* Sr2MgTeO6 [C2/c]: ML-HSE06 hybrid DFT high-frequency relative permittivity 3.35
* Fe3Pt on Si(110), with segregated Ge: ML-r2SCAN with HSE06 band edges (remark: this method failed a lab check) Schottky barrier height for electrons 0.54 eV
* TmPd2Si [C2221]: ML-r2SCAN meta-GGA intraband plasma frequency 2.25 eV
* Sr3Sc2MoO9 [C2/m], (13-2) facet: an ML model of the study of adsorption in HSE06+D4 (starting from r2SCAN's structures) H adsorption energy (HSE06+D4) -0.93 eV
* TiS2 contact to single-layer GaSe: ML-r2SCAN+rVV10 unrelaxed work of adhesion 0.25 J/m²
* ScSn3 [Pm-3m], (221) surface: ML-r2SCAN meta-GGA vacuum work function 3.99 eV
* Zr (0001) on B-terminated AlB2 (10−14): ML-r2SCAN+rVV10 (remark: this method failed a lab check) interfacial cleavage energy 4.14 J/m²
* SrMnCoO6 [P312]: ML-r2SCAN meta-GGA (remark: without LO-TO splitting) highest optical phonon frequency at Γ 695 cm-1